Surrogate-model predictions

Calculations on cubic YPt3 (110)/trigonal CaMg2Sb2 (0001) with ML-r2SCAN+rVV10 (remark: this method failed a lab check: work of separation) yield an interfacial work of separation of 2.86 J/m^2.
With ML-r2SCAN+rVV10, we obtain for bcc Cr (100)/cubic ScPt3 (110) an interfacial work of separation of 4.94 J/m^2.
With ML-r2SCAN+rVV10, we obtain for hcp Os (10-10)/cubic Ca (100) an interfacial work of separation of 2.79 J/m^2.
Calculations on orthorhombic AlInN2 (100) [wurtzite (11-20)]/monoclinic HgCdO2 (010) with ML-r2SCAN+rVV10 yield an interfacial work of separation of 1.77 J/m^2.
With ML-r2SCAN+rVV10, we obtain for rutile IrO2 (100)/tetragonal FePt (001) an interfacial work of separation of 3.77 J/m^2.
Calculations on orthorhombic IrGe (011)/cubic YbHg (100) with ML-r2SCAN+rVV10 yield an interfacial work of separation of 2.99 J/m^2.
Calculations on cubic CoSi2 (111)/rhombohedral AgScO2 (01-12) with ML-r2SCAN+rVV10 (remark: this method failed a lab check: work of separation) yield an interfacial work of separation of 1.51 J/m^2.
With ML-r2SCAN+rVV10, we obtain for orthorhombic NiGe (101)/CsCl-type ThTe (110) an interfacial work of separation of 2.17 J/m^2.